Estimated by a model fitted to DFT

rutile TiO$_{2}$, iron–vacancy complex (Fe$_{Ti}$–V$_{O}$) by ML-HSE06 hybrid DFT => pairing energy (positive if bound) for neutral defects 2.59 eV
AlN, arsenic–aluminum complex (As$_{N}$–Al$_{i}$) by ML-predicted HSE06 hybrid DFT => pairing energy (positive if bound) for neutral defects 0.71 eV
AlAs (F-43m), W migration by the interstitial mechanism, zinc-blende, charge +4 by estimated r2SCAN meta-GGA => migration barrier 1.9 eV
monoclinic ZrO$_{2}$ (P2$_{1}$/c, No. 14), fluorine–iodine complex (F$_{O}$–I$_{O}$) by surrogate HSE06 hybrid DFT => pairing energy (positive if bound) for neutral defects 0.97 eV
MgO, tin–titanium complex (Sn$_{Mg}$–Ti$_{Mg}$) by ML-predicted HSE06 hybrid DFT => pairing energy (positive if bound) for neutral defects 0.37 eV
corundum Al$_{2}$O$_{3}$ (R-3c, No. 167), iron diffusing interstitially, charge state 0 by ML-HSE06 hybrid DFT => migration barrier 1.99 eV
3C-SiC (F-43m), Au on C's site next to P on Si's site by ML-predicted HSE06 hybrid DFT (remark: shallow levels aren't counted) => (0/+1) donor level above the valence band 0.8 eV
α-quartz SiO$_{2}$ (P3$_{2}$21, No. 154), oxygen-vacancy-assisted migration of oxygen-site bromine, charge state +1 by ML-estimated r2SCAN meta-GGA => migration barrier 4.7 eV
ordered Hf$_{0.5}$Zr$_{0.5}$O$_{2}$ (Pc, No. 7), titanium–lithium complex (Ti$_{Zr}$–Li$_{i}$), an ordered alloy by ML-HSE06 hybrid DFT => pairing energy (positive if bound) for neutral defects 2.09 eV
GaN, gallium–hydrogen complex (Ga$_{i}$–H$_{i}$) by ML-HSE06 hybrid DFT => pairing energy (positive if bound) for (Ga$_{i}$–H$_{i}$)$^{+4}$ from Ga$_{i}^{+3}$ + H$_{i}^{+1}$ -0.98 eV
zinc-blende InP (F-43m), B on In's site next to Re on In's site by surrogate HSE06 hybrid DFT (remark: shallow levels aren't counted) => (0/+1) donor level above the valence band 1.08 eV
monoclinic HfO$_{2}$ (P2$_{1}$/c, No. 14), manganese diffusing interstitially, charge state +1 by surrogate r2SCAN meta-GGA => migration barrier 3.04 eV